Estimates for ideal, clean interfaces

| Formula | Method | Remark | Result |
|---|---|---|---|
| Ir3Ge7(100) [Im-3m]/Mo(100) [Im-3m] | surrogate r2SCAN+rVV10 | - | ideal work of separation (W_sep) 4.17 J/m^2 |
| Fm-3m PbTe(100) on P-3m1 Pr2O3(0001) | surrogate r2SCAN+rVV10 | - | ideal work of separation (W_sep) 0.6 J/m^2 |
| Immm LiC(101) on R-3m KTbS2(10-11) | surrogate r2SCAN+rVV10 | - | ideal work of separation (W_sep) 0.42 J/m^2 |
| ZrNi3(0001) [P63/mmc]/YCo5(11-21) [P6/mmm] | surrogate r2SCAN+rVV10 | - | ideal work of separation (W_sep) 3.89 J/m^2 |
| MgTe(10-10) [P63mc]/BaTe2(100) [I4/mcm] | surrogate r2SCAN+rVV10 | - | ideal work of separation (W_sep) 0.86 J/m^2 |
| P4/mmm TiAl(101) on Fm-3m HfC(100) | surrogate r2SCAN+rVV10 | - | ideal work of separation (W_sep) 2.49 J/m^2 |
| MoO2(100) [P21/c]/InSbS3(001) [Pnma] | surrogate r2SCAN+rVV10 | this method failed a lab check: work of separation | ideal work of separation (W_sep) 0.73 J/m^2 |
| AuZn(111) [Pm-3m]/CaWO4(001) [I41/a] | surrogate r2SCAN+rVV10 | this method failed a lab check: work of separation | ideal work of separation (W_sep) 0.72 J/m^2 |
| P63/mmc WB2(0001) on Fd-3m LuIr2(111) | surrogate r2SCAN+rVV10 | - | ideal work of separation (W_sep) 5.93 J/m^2 |
| Pt(001) on AlN(10−10) | surrogate r2SCAN+rVV10 | this method failed its lab check | separation work 3.04 J/m^2 |
| Cu3TaSe4(100) [P-43m]/ZnS(100) [F-43m] | surrogate r2SCAN+rVV10 | - | ideal work of separation (W_sep) 0.78 J/m^2 |
| TiSb2(112) [I4/mcm]/RuB2(001) [Pmmn] | surrogate r2SCAN+rVV10 | - | ideal work of separation (W_sep) 2.96 J/m^2 |
| KI(100) [Fm-3m]/Sr4As2O(001) [I4/mmm] | surrogate r2SCAN+rVV10 | - | ideal work of separation (W_sep) 0.57 J/m^2 |
| Zr(0001) on YB2(10−11) | surrogate r2SCAN+rVV10 | this method has passed no lab check, and failed one on pairs that react | separation work 3.16 J/m^2 |
| I41/a SrAu2O4(112) on I4/mmm Ba2ZrO4(110) | surrogate r2SCAN+rVV10 | - | ideal work of separation (W_sep) 1.32 J/m^2 |
| Co2B(101) [I4/mcm]/TmIn3(111) [Pm-3m] | surrogate r2SCAN+rVV10 | - | ideal work of separation (W_sep) 2.95 J/m^2 |
| Ti(0001) [P63/mmc]/CoSn2(110) [I4/mcm] | surrogate r2SCAN+rVV10 | - | ideal work of separation (W_sep) 3.35 J/m^2 |
| HfB2(10-11) [P6/mmm]/PrMg2(100) [Fd-3m] | surrogate r2SCAN+rVV10 | - | ideal work of separation (W_sep) 2.73 J/m^2 |
| Au(100) [Fm-3m]/MoO2(100) [P21/c] | surrogate r2SCAN+rVV10 | - | ideal work of separation (W_sep) 1.14 J/m^2 |
| ScPd3(111) [Pm-3m]/RhTe(10-10) [P63/mmc] | surrogate r2SCAN+rVV10 | - | ideal work of separation (W_sep) 1.86 J/m^2 |
| Pm-3m YbIn(111) on Fm-3m PtSn2(111) | surrogate r2SCAN+rVV10 | - | ideal work of separation (W_sep) 1.67 J/m^2 |
| ScAl3(111) [Pm-3m]/HfTe3(001) [P21/m] | surrogate r2SCAN+rVV10 | - | ideal work of separation (W_sep) 0.94 J/m^2 |
| FeSi(100) [P213]/MoSe2(0001) [P63/mmc] | surrogate r2SCAN+rVV10 | - | ideal work of separation (W_sep) 0.79 J/m^2 |
| LuMg(100) [Pm-3m]/CsCl(100) [Pm-3m] | surrogate r2SCAN+rVV10 | this method failed a lab check: work of separation | ideal work of separation (W_sep) 0.64 J/m^2 |